Compound; Space group; System; Functional; Conduction-band effective mass [m_e]
Tl2TiTa2WO11; C2/c; -; ML-r²SCAN; 1.1
InCl3; P21/c; -; ML-r²SCAN+rVV10; 0.5
monoclinic C21H15FP; C2; -; ML-r²SCAN+rVV10; 5
monoclinic SnBr4·5H2O; C2/c; -; ML-r²SCAN+rVV10; 0.7
monoclinic LiTlMgSe3; Cm; carriers: electrons; ML-HSE06 with spin-orbit coupling where it matters, over all directions; 0.25
monoclinic TlTeH3RhAu; P2_1/c; -; ML-r²SCAN; 0.4
rhombohedral AlZr2(AsO4)3; R-3c; -; ML-r²SCAN; 3
orthorhombic Cu2SiO3; Pmmn; -; ML-r²SCAN+U; 0.7
orthorhombic arsenic(II) sulfide; Pnma; -; ML-r²SCAN+rVV10; 0.4
monoclinic CsZnPSe3; P2_1/c; -; ML-r²SCAN+rVV10; 1.3
tetragonal Sr2Gd2O5; P4mm; -; ML-r²SCAN; 0.6
triclinic SrAsO3; P1; -; ML-r²SCAN; 1.6
triclinic C10H10BrNO3Cr; P-1; -; ML-r²SCAN+rVV10; 10
orthorhombic Y10V4O25; P2_12_12_1; -; ML-r²SCAN; 23
monoclinic Rb2GdThO3N; Pm; -; ML-r²SCAN+rVV10; 0.6
triclinic C22H22Se4; P-1; -; ML-r²SCAN+rVV10; 2.5